Output of a DFT surrogate for known or invented materials.

VPd3/CdSe(000-1) by ML-r²SCAN => interfacial energy 0.6 J m-2
Ti5Zn in I4/m by ML-r²SCAN => Drude plasma frequency 2.3 eV